Estimated by a model fitted to DFT

Compound & Space group & Case & Method & Remark & Result \\
\hline
sinoite (disilicon dinitride oxide) & - & tungsten–arsenic complex (W(Si)–As(N)) & surrogate HSE06 hybrid DFT & shallow levels aren't counted & E(+/0) - E_VBM 2.93 eV \\
wurtzite gallium(III) nitride & P63mc & silicon–scandium complex (Si(N)–Sc(Ga)) & surrogate HSE06 hybrid DFT & shallow levels aren't counted & E(0/-) - E_VBM 1.7 eV \\
3C-SiC & F-43m & I on Si's site next to In on C's site & ML-estimated HSE06 hybrid DFT & shallow levels aren't counted & E(+/0) - E_VBM 1.68 eV \\
hafnon (hafnium orthosilicate) & - & iodine–copper complex (I(O)–Cu(Si)) & estimated HSE06 hybrid DFT & shallow levels aren't counted & E(2-/3-) - E_VBM 7.12 eV \\